Surrogate-model predictions

Compound & Space group & Case & Theory & Result \\
\hline
monoclinic HfO2 & P21/c & Fe-on-Hf substitution as a nearest neighbour of Zr occupying one Hf site & estimated HSE06 & binding energy of the complex formed via Fe_Hf(0) + Zr_Hf(0) → Fe_Hf–Zr_Hf(0) 0.03 eV \\
GaSb & F-43m & interstitial La diffusion, zinc-blende, charge +1 & estimated HSE06 & migration barrier 1.32 eV \\